Estimates for ideal, clean interfaces

Formula  Method  Remark  Result
hexagonal MnBi(10$\bar{1}$0) covered by cubic Fe(110)  estimated r2SCAN+rVV10  -  work of interfacial separation 2.5 J/m2
orthorhombic BaBr$_{2}$(001) covered by cubic NiAl(110)  estimated r2SCAN+rVV10  this method failed a lab check: work of separation  work of interfacial separation 0.4 J/m2
orthorhombic Zn$_{2}$SnO$_{4}$(101) [spinel (111)] covered by hexagonal Mg(10$\bar{1}$0)  estimated r2SCAN+rVV10  this method failed a lab check: work of separation  work of interfacial separation 2.1 J/m2
NaCl-type KI(100) covered by body-centered cubic Ta(110)  estimated r2SCAN+rVV10  this method failed a lab check: work of separation  work of interfacial separation 0.4 J/m2
cubic Nb$_{3}$Sn(100) covered by cubic Nb$_{3}$Ge(111)  estimated r2SCAN+rVV10  -  work of interfacial separation 4.1 J/m2
cubic ScPt$_{3}$(110) covered by face-centered cubic Au(110)  estimated r2SCAN+rVV10  -  work of interfacial separation 3.8 J/m2
α-Co$_{2}$Si(101) covered by orthorhombic Ti$_{3}$B$_{4}$(001)  estimated r2SCAN+rVV10  -  work of interfacial separation 4.6 J/m2
hexagonal MoS$_{2}$(0001) covered by hexagonal ZrNi$_{3}$(10$\bar{1}$0)  estimated r2SCAN+rVV10  this method failed a lab check: work of separation  work of interfacial separation 1.7 J/m2
P312 SrGeTeO6(11-22) on P63mc MgTe(10-10)  estimated r2SCAN+rVV10  -  work of interfacial separation 1 J/m2
I4/mcm Ni2B(211) on Pm-3m MgAu(111)  estimated r2SCAN+rVV10  -  work of interfacial separation 2.6 J/m2
rhombohedral ZnTiO$_{3}$(0001) covered by pyrite-type PdAs$_{2}$(111)  estimated r2SCAN+rVV10  this method failed a lab check: work of separation  work of interfacial separation 1 J/m2
rhombohedral KNdTe$_{2}$(0001) covered by cubic FeRh(100)  estimated r2SCAN+rVV10  this method failed a lab check: work of separation  work of interfacial separation 0.6 J/m2
rhombohedral LiNbO$_{3}$(11$\bar{2}$0) covered by orthorhombic YSi(010)  estimated r2SCAN+rVV10  this method failed a lab check: work of separation  work of interfacial separation 1.6 J/m2
P6/mmm TaB2(0001) on F-43m InP(111)B  estimated r2SCAN+rVV10  this method failed a lab check: work of separation  work of interfacial separation 3.6 J/m2
Rh(111) on CaTiO$_{3}$(100)  estimated r2SCAN+rVV10  this method failed a lab check: a work of adhesion's change between two substrates  work of separation (WoS) 1.2 J/m2
CsCl-type VTc(110) covered by cubic LaNi$_{2}$(110)  estimated r2SCAN+rVV10  -  work of interfacial separation 3.6 J/m2
Mg(0001) on PtSi(111) (MnP structure)  estimated r2SCAN+rVV10  this method has passed no lab check, and failed one on pairs that react  work of separation (WoS) 2.2 J/m2
orthorhombic CuSbS$_{2}$(001) covered by orthorhombic YCuS$_{2}$(100)  estimated r2SCAN+rVV10  -  work of interfacial separation 0.8 J/m2
P-3m1 SiTe2(0001) on R-3m MgCN2(11-20)  estimated r2SCAN+rVV10  this method failed a lab check: work of separation  work of interfacial separation 0.3 J/m2
cubic CdTe(110) covered by tetragonal FePt(101)  estimated r2SCAN+rVV10  this method failed a lab check: work of separation  work of interfacial separation 1.2 J/m2
B3 AlSb(110) covered by orthorhombic Cs$_{2}$P$_{3}$(111)  estimated r2SCAN+rVV10  -  work of interfacial separation 0.3 J/m2
orthorhombic NiSi(111) covered by bct In(101)  estimated r2SCAN+rVV10  -  work of interfacial separation 2.3 J/m2
InSe(0001) [P6$_{3}$/mmc] covered by orthorhombic RuGa$_{2}$(001)  estimated r2SCAN+rVV10  -  work of interfacial separation 0.7 J/m2
Os(0001) on TaN-terminated Ta$_{2}$N(11$\bar{2}$1)  estimated r2SCAN+rVV10  this method has passed no lab check, and failed one on pairs that react  work of separation (WoS) 5.2 J/m2